Ag3Cu3P2S8 [P1], Cr on Ag's site
functional: an ML model of the study of a defect (r2SCAN, against HSE06's band edges)
remark: further charges may be stable
defect's formation energy in mid-gap, under the growth that favours it: 1.87 eV